# Estimates from a network trained on simulations for real and hypothetical materials (not simulated directly)

With ML-r2SCAN with hybrid band edges, we obtain for a film of Y0.8Sc0.2O1.5 on 4H-SiC (remark: a learned potential made the glass; this method failed a lab check) a CBO (Y0.8Sc0.2O1.5 relative to 4H-SiC) of 0.0 eV.
With ML-r2SCAN with hybrid band edges, we obtain for amorphous Si0.9Zn0.1O1.9 on 4H-SiC (remark: a learned potential made the glass; this method failed a lab check) a CBO (Si0.9Zn0.1O1.9 relative to 4H-SiC) of 2.4 eV.
With ML-r2SCAN with hybrid band edges, we obtain for a film of HfTiO4 on 3C-SiC (remark: a learned potential made the glass; this method failed a lab check) a CBO (HfTiO4 relative to 3C-SiC) of 1.3 eV.
With ML-r2SCAN with hybrid band edges, we obtain for a film of Hf0.5Sc0.5O1.27N0.32 on GaN (remark: a learned potential made the glass; this method failed a lab check) a CBO (Hf0.5Sc0.5O1.27N0.32 relative to GaN) of 1.3 eV.
Calculations on a film of Ga0.6Si0.4O1.7 on GaN with ML-r2SCAN with hybrid band edges (remark: a learned potential made the glass; this method failed a lab check) yield a CBO (Ga0.6Si0.4O1.7 relative to GaN) of 1.7 eV.
With ML-r2SCAN with hybrid band edges, we obtain for a film of Zn0.9B0.1O1.05 on 4H-SiC (remark: a learned potential made the glass; this method failed a lab check) a CBO (Zn0.9B0.1O1.05 relative to 4H-SiC) of -1.6 eV.
Calculations on a film of Ta2Sn2O9 on Si with ML-r2SCAN with hybrid band edges (remark: a learned potential made the glass; this method failed a lab check) yield a CBO (Ta2Sn2O9 relative to Si) of 0.1 eV.
With ML-r2SCAN with hybrid band edges, we obtain for a film of Y0.9Mg0.1O1.45 on monolayer WS2 (remark: a learned potential made the glass; this method failed a lab check) a CBO (Y0.9Mg0.1O1.45 relative to WS2) of 3.1 eV.
With ML-r2SCAN with hybrid band edges, we obtain for a film of Nd2O3 on monolayer WSe2 (remark: a learned potential made the glass; this method failed a lab check; 4f levels left out) a CBO (Nd2O3 relative to WSe2) of 2.7 eV.
With ML-r2SCAN with hybrid band edges, we obtain for amorphous Ga0.7P0.3O1.8 on Ge (remark: a learned potential made the glass; this method failed a lab check) a CBO (Ga0.7P0.3O1.8 relative to Ge) of 1.7 eV.
With ML-r2SCAN with hybrid band edges, we obtain for a film of Nb2Hf2O9 on GaN (remark: a learned potential made the glass; this method failed a lab check) a CBO (Nb2Hf2O9 relative to GaN) of 1.0 eV.
Calculations on a film of Tb0.7Si0.3O1.65 on GaN with ML-r2SCAN with hybrid band edges (remark: a learned potential made the glass; this method failed a lab check; 4f levels left out) yield a CBO (Tb0.7Si0.3O1.65 relative to GaN) of 2.2 eV.
With ML-r2SCAN with hybrid band edges, we obtain for a film of Ba2Al2O5 on SiGe3 (remark: a learned potential made the glass; this method failed a lab check) a CBO (Ba2Al2O5 relative to SiGe3) of 2.3 eV.
With ML-r2SCAN with hybrid band edges, we obtain for a film of Al0.7Si0.3N1.1 on 4H-SiC (remark: a learned potential made the glass; this method failed a lab check) a CBO (Al0.7Si0.3N1.1 relative to 4H-SiC) of 0.7 eV.
Calculations on a film of Ti0.8Ta0.2O2.1 on 4H-SiC with ML-r2SCAN with hybrid band edges (remark: a learned potential made the glass; this method failed a lab check) yield a CBO (Ti0.8Ta0.2O2.1 relative to 4H-SiC) of -0.3 eV.
With ML-r2SCAN with hybrid band edges, we obtain for a film of Hf0.7Lu0.3O1.13N0.48 on 4H-SiC (remark: a learned potential made the glass; this method failed a lab check) a CBO (Hf0.7Lu0.3O1.13N0.48 relative to 4H-SiC) of 0.1 eV.
Calculations on a film of Hf0.9Y0.1O1.95 on 4H-SiC with ML-r2SCAN with hybrid band edges (remark: a learned potential made the glass; this method failed a lab check) yield a CBO (Hf0.9Y0.1O1.95 relative to 4H-SiC) of 0.8 eV.
With ML-r2SCAN with hybrid band edges, we obtain for a film of Al0.6Y0.4O1.29N0.14 on SiGe (remark: a learned potential made the glass; this method failed a lab check) a CBO (Al0.6Y0.4O1.29N0.14 relative to SiGe) of 2.0 eV.
Calculations on a film of HfO1.22N0.52 on InAlAs2 with ML-r2SCAN with hybrid band edges (remark: a learned potential made the glass; this method failed a lab check) yield a CBO (Hf1O1.22N0.52 relative to InAlAs2) of 1.3 eV.
Calculations on a film of Nb0.8Al0.2O2.3 on GaN with ML-r2SCAN with hybrid band edges (remark: a learned potential made the glass; this method failed a lab check) yield a CBO (Nb0.8Al0.2O2.3 relative to GaN) of 0.9 eV.
Calculations on a film of AlS0.6N0.6 on GaN with ML-r2SCAN with hybrid band edges (remark: a learned potential made the glass; this method failed a lab check) yield a CBO (Al1S0.6N0.6 relative to GaN) of 1.4 eV.
With ML-r2SCAN with hybrid band edges, we obtain for a film of Ta0.6Si0.4O2.3 on monolayer MoS2 (remark: a learned potential made the glass; this method failed a lab check) a CBO (Ta0.6Si0.4O2.3 relative to MoS2) of 1.3 eV.
Calculations on a film of Si0.6Ho0.4O1.8 on 4H-SiC with ML-r2SCAN with hybrid band edges (remark: a learned potential made the glass; this method failed a lab check; 4f levels left out) yield a CBO (Si0.6Ho0.4O1.8 relative to 4H-SiC) of 1.8 eV.
With ML-r2SCAN with hybrid band edges, we obtain for a film of Mg0.7Si0.3O1.3 on SiGe (remark: a learned potential made the glass; this method failed a lab check) a CBO (Mg0.7Si0.3O1.3 relative to SiGe) of 2.4 eV.
Calculations on amorphous Hf0.5Y0.5O1.07N0.46 on 4H-SiC with ML-r2SCAN with hybrid band edges (remark: a learned potential made the glass; this method failed a lab check) yield a CBO (Hf0.5Y0.5O1.07N0.46 relative to 4H-SiC) of 0.0 eV.
Calculations on a film of Sr2Sc2O5 on GaN with ML-r2SCAN with hybrid band edges (remark: a learned potential made the glass; this method failed a lab check) yield a CBO (Sr2Sc2O5 relative to GaN) of 1.6 eV.
Calculations on a film of Er0.6Si0.4O1.7 on Ge with ML-r2SCAN with hybrid band edges (remark: a learned potential made the glass; this method failed a lab check; 4f levels left out) yield a CBO (Er0.6Si0.4O1.7 relative to Ge) of 3.3 eV.
Calculations on a film of Ga0.7Nb0.3O1.8 on GaN with ML-r2SCAN with hybrid band edges (remark: a learned potential made the glass; this method failed a lab check) yield a CBO (Ga0.7Nb0.3O1.8 relative to GaN) of 1.2 eV.
With ML-r2SCAN with hybrid band edges, we obtain for amorphous Ho0.6Mg0.4O0.79N0.34 on GaN (remark: a learned potential made the glass; this method failed a lab check; 4f levels left out) a CBO (Ho0.6Mg0.4O0.79N0.34 relative to GaN) of 0.7 eV.
Calculations on a film of SrSiO3 on GaN with ML-r2SCAN with hybrid band edges (remark: a learned potential made the glass; this method failed a lab check) yield a CBO (SrSiO3 relative to GaN) of 2.6 eV.
Calculations on a film of N2O5 on SiGe3 with ML-r2SCAN with hybrid band edges (remark: a learned potential made the glass; this method failed a lab check) yield a CBO (N2O5 relative to SiGe3) of 2.4 eV.
Calculations on a film of Tm0.9Mg0.1O1.45 on 4H-SiC with ML-r2SCAN with hybrid band edges (remark: a learned potential made the glass; this method failed a lab check; 4f levels left out) yield a CBO (Tm0.9Mg0.1O1.45 relative to 4H-SiC) of 0.0 eV.